Within ML-r2SCAN+U, tetragonal Ba$_8$Ti$_6$O$_{19}$(O$_2$) (space group P4/nmm) (300 K) is found to have a lattice thermal conductivity (c) of 2.1 W/(m K).
Li3P11 (space group R3) (at 300 K) was studied in ML-r2SCAN+rVV10, where its lattice thermal conductivity (c) equals 0.8 W/(m K).
orthorhombic MoS$_3$ (space group P2$_1$2$_1$2$_1$) (300 K) was studied in ML-r2SCAN, where its lattice thermal conductivity (c) equals 1.6 W/(m K).
monoclinic MnSnS$_4$ (space group P2/m) (300 K) was studied in ML-r2SCAN+rVV10, where its lattice thermal conductivity (c) equals 2.1 W/(m K).
Within ML-r2SCAN, orthorhombic UGeNb$_2$O$_{10}$ (space group Fddd) (300 K) is found to have a lattice thermal conductivity (c) of 2.2 W/(m K).
Within ML-r2SCAN, rhombohedral SnOS (space group R-3m) (300 K) is found to have a lattice thermal conductivity (c) of 4 W/(m K).
Within ML-r2SCAN+U, double perovskite Ca2CoTaO6 (at 300 K) is found to have a lattice thermal conductivity (c) of 8 W/(m K).
Within ML-r2SCAN, monoclinic BeAs$_2$ (space group P2$_1$/c) (300 K) is found to have a lattice thermal conductivity (c) of 47 W/(m K).
orthorhombic SmScSeS$_2$ (space group Pna2$_1$) (300 K) was studied in ML-r2SCAN+rVV10, where its lattice thermal conductivity (c) equals 1.9 W/(m K).
monoclinic CuYS$_4$ (space group P2/m) (300 K) was studied in ML-r2SCAN, where its lattice thermal conductivity (c) equals 1.8 W/(m K).
Within ML-r2SCAN, orthorhombic Ca$_2$SnS$_4$ (space group Cmmm) (300 K) is found to have a lattice thermal conductivity (c) of 9 W/(m K).
Cs2PaOBr5 (space group I4mm) (at 300 K) was studied in ML-r2SCAN, where its lattice thermal conductivity (c) equals 0.33 W/(m K).
Within ML-r2SCAN, HoMoSe4Cl (space group P63) (at 300 K) is found to have a lattice thermal conductivity (c) of 1.1 W/(m K).
Within ML-r2SCAN+U, rhombohedral Sr$_3$ScMn$_3$Nb$_2$CrO$_{15}$ (space group R3) (300 K) is found to have a lattice thermal conductivity (c) of 2.9 W/(m K).
Within ML-r2SCAN, tetragonal RhTaS$_4$ (space group I4$_1$md) (300 K) is found to have a lattice thermal conductivity (c) of 8 W/(m K).
triclinic BaV(BO$_3$)$_2$ (space group P-1) (300 K) was studied in ML-r2SCAN+U, where its lattice thermal conductivity (c) equals 2.1 W/(m K).
Within ML-r2SCAN, rhombohedral Tl$_6$SeO$_{12}$ (space group R-3) (300 K) is found to have a lattice thermal conductivity (c) of 2.6 W/(m K).
hexagonal Sm$_3$CuAlO$_7$ (space group P6$_3$) (300 K) was studied in ML-r2SCAN, where its lattice thermal conductivity (c) equals 3.0 W/(m K).
Within ML-r2SCAN, rhombohedral Sr$_2$NCl (space group R-3m) (300 K) is found to have a lattice thermal conductivity (c) of 2.6 W/(m K).
Ba3TaP3O (space group Pnma) (at 300 K) was studied in ML-r2SCAN+rVV10, where its lattice thermal conductivity (c) equals 2.1 W/(m K).
Within ML-r2SCAN+U, FeAuO3 (space group P21/m) (at 300 K) is found to have a lattice thermal conductivity (c) of 14 W/(m K).
Within ML-r2SCAN, trigonal BaZnAsO (space group P-3m1) (300 K) is found to have a lattice thermal conductivity (c) of 4 W/(m K).
triclinic Ni$_2$Gd(CO$_3$)$_2$F$_3$ (space group P-1) (300 K) was studied in ML-r2SCAN, where its lattice thermal conductivity (c) equals 2.4 W/(m K).
hexagonal Sn$_2$N$_2$S (space group P6$_3$/mmc) (300 K) was studied in ML-r2SCAN, where its lattice thermal conductivity (c) equals 15 W/(m K).